Rough figures, taken from calculations and perturbed at random

When a Sr atom occupying a Hf site paired with a Zr_Hf substitution in monoclinic HfO2 is calculated with approximate HSE06, the thermodynamic 0/-1 level above the valence band is 0.92 eV.